Surrogate-model predictions

ML-estimated r²SCAN+rVV10 predicts that a cubic SrPd2(111)/cubic Al(110) stack has an ideal work of separation of 2.3 J/m².